Machine-learning estimates, not calculations

{"compound": "wurtzite GaN", "system": "extra, interstitial O atom beside substitutional C on the Ga sublattice", "method": "ML-predicted HSE06", "remark": "shallow levels aren't counted", "+3/+2 level below the conduction band minimum [eV]": 3.09}
{"compound": "sapphire (Al2O3)", "system": "single Ge atom replacing Al directly beside Li at a site normally held by Al", "method": "ML-HSE06", "remark": "shallow levels aren't counted", "ε(-1/-3) measured down from the conduction band edge [eV]": 1.59}
{"compound": "beta-Si3N4", "space_group": "P63/m", "system": "Na on Si's site next to O on N's site", "method": "ML-estimated HSE06", "remark": "shallow levels aren't counted", "energy of the -1/-2 transition below the conduction band bottom [eV]": 4}
{"compound": "tetragonal SrTiO3", "space_group": "I4/mcm", "system": "nearest-neighbor pair of a Fe_i interstitial and magnesium replacing a strontium atom", "method": "ML-estimated HSE06", "remark": "shallow levels aren't counted", "distance of the +4/+3 level below the conduction band [eV]": 3.01}
{"compound": "monoclinic ZrO2", "space_group": "P21/c", "system": "nearest-neighbor pair of an extra, interstitial Fe atom and W at a Zr site", "method": "ML-estimated HSE06", "remark": "shallow levels aren't counted", "distance of the -1/-2 level below the conduction band [eV]": 0.32}
{"compound": "hexagonal La2O3", "system": "Sb on La's site next to Sr on La's site", "method": "surrogate HSE06", "remark": "shallow levels aren't counted", "E_C − ε(+1/-1) [eV]": 2.26}
{"compound": "4H-SiC", "system": "nearest-neighbor pair of substitutional zinc on the silicon sublattice and phosphorus in place of one carbon atom", "method": "ML-predicted HSE06", "remark": "shallow levels aren't counted", "energy of the +1/0 transition below the conduction band bottom [eV]": 3.05}
{"compound": "germanium", "system": "Ni atom at an interstitial site beside In in place of one Ge atom", "method": "ML-HSE06", "remark": "shallow levels aren't counted", "transition level below conduction band (0/-1) [eV]": 0.44}